Approximate values from a learned model for possibly hypothetical materials.

formula, method, remark, form. energy [eV atom⁻¹]
non-crystalline GeTe (atomic ratio Ge:Te = 21:79), ML-r²SCAN+D3, a learned potential made the glass, 0.08
non-crystalline GeSbSe (atomic ratio Ge:Sb:Se = 6:6:88), ML-r²SCAN+D3, a learned potential made the glass, 0.01
non-crystalline SbSe (atomic ratio Sb:Se = 12:88), ML-r²SCAN+D3, a learned potential made the glass, 0.04
"non-crystalline La–Si–O–N (29.4 at.% La, 9.8 at.% Si, 54.7 at.% O and 6.1 at.% N)", ML-r²SCAN, a learned potential made the glass, -3.25
"non-crystalline Si–Y–Ti–O–N (19.1 at.% Si, 16.1 at.% Y, 2.2 at.% Ti, 53.8 at.% O and 8.8 at.% N)", ML-r²SCAN, a learned potential made the glass, -3.05
"non-crystalline Si–Al–Y–O–N (23 at.% Si, 11.5 at.% Al, 3.8 at.% Y, 46.8 at.% O and 14.8 at.% N)", ML-r²SCAN, a learned potential made the glass, -2.55
"non-crystalline Ti–Si–Sc–O (16.2 at.% Ti, 12 at.% Si, 6.2 at.% Sc and 65.6 at.% O)", ML-r²SCAN, a learned potential made the glass, -3.05
non-crystalline GeSiTeSe (atomic ratio Ge:Si:Te:Se = 33:7:31:29), ML-r²SCAN+D3, a learned potential made the glass, -0.07
non-crystalline SiTeS (atomic ratio Si:Te:S = 23:39:38), ML-r²SCAN+D3, a learned potential made the glass, -0.29
non-crystalline GeSbTeSe (atomic ratio Ge:Sb:Te:Se = 41:5:36:18), ML-r²SCAN+D3, a learned potential made the glass, -0.01
"non-crystalline Al–Y–Si–Ti–O (20.4 at.% Al, 10.4 at.% Y, 4.6 at.% Si, 3.1 at.% Ti and 61.5 at.% O)", ML-r²SCAN, a learned potential made the glass, -3.31
"non-crystalline Si–Al–Y–O (20.1 at.% Si, 10.8 at.% Al, 5 at.% Y and 64 at.% O)", ML-r²SCAN, a learned potential made the glass, -3.09
"non-crystalline Si–Sr–O (30.6 at.% Si, 4.2 at.% Sr and 65.3 at.% O)", ML-r²SCAN, a learned potential made the glass, -2.96
non-crystalline GeSiTe (atomic ratio Ge:Si:Te = 26:7:67), ML-r²SCAN+D3, a learned potential made the glass, 0.06
amorphous Y45Si31Al24 oxynitride with 22% N, ML-r²SCAN, a learned potential made the glass, -2.93
"non-crystalline Al–La–Si–O (28.6 at.% Al, 9.9 at.% La, 1.2 at.% Si and 60.2 at.% O)", ML-r²SCAN, a learned potential made the glass, -3.29
non-crystalline GeSiSe (atomic ratio Ge:Si:Se = 16:22:62), ML-r²SCAN+D3, a learned potential made the glass, -0.29
non-crystalline GeAsSbTeSe (atomic ratio Ge:As:Sb:Te:Se = 35:5:11:17:32), ML-r²SCAN+D3, a learned potential made the glass, -0.04
amorphous As30Si23Te27S20, ML-r²SCAN+D3, a learned potential made the glass, -0.10
"non-crystalline Al–Si–La–O (22.9 at.% Al, 12 at.% Si, 2.6 at.% La and 62.4 at.% O)", ML-r²SCAN, a learned potential made the glass, -3.11
amorphous As33Si14Ga27Te26, ML-r²SCAN+D3, a learned potential made the glass, -0.16
amorphous Y39Sr37Si24 oxide, ML-r²SCAN, a learned potential made the glass, -3.39
non-crystalline GaSnSbTeSe (atomic ratio Ga:Sn:Sb:Te:Se = 21:20:14:37:8), ML-r²SCAN+D3, a learned potential made the glass, -0.19
"non-crystalline Si–Sc–Al–Ti–O–N (16.7 at.% Si, 9.5 at.% Sc, 9.1 at.% Al, 2.7 at.% Ti, 53.4 at.% O and 8.7 at.% N)", ML-r²SCAN, a learned potential made the glass, -2.88
"non-crystalline Si–La–O–N (30.4 at.% Si, 4.1 at.% La, 62.2 at.% O and 3.3 at.% N)", ML-r²SCAN, a learned potential made the glass, -2.89
non-crystalline GeSbTeS (atomic ratio Ge:Sb:Te:S = 25:20:36:19), ML-r²SCAN+D3, a learned potential made the glass, -0.05
non-crystalline Ge3Se2, ML-r²SCAN+D3, a learned potential made the glass, -0.05
"non-crystalline Si–La–Sr–O–N (19.4 at.% Si, 12.5 at.% La, 8.5 at.% Sr, 47.1 at.% O and 12.5 at.% N)", ML-r²SCAN, a learned potential made the glass, -2.88
non-crystalline AlGeTeSe (atomic ratio Al:Ge:Te:Se = 12:28:40:20), ML-r²SCAN+D3, a learned potential made the glass, -0.17
non-crystalline GeSiAsS (atomic ratio Ge:Si:As:S = 12:15:36:37), ML-r²SCAN+D3, a learned potential made the glass, -0.22
"non-crystalline Mg–Sr–O (28 at.% Mg, 22 at.% Sr and 50 at.% O)", ML-r²SCAN, a learned potential made the glass, -2.75
"non-crystalline Si–Sr–O (28.6 at.% Si, 7.1 at.% Sr and 64.3 at.% O)", ML-r²SCAN, a learned potential made the glass, -3.00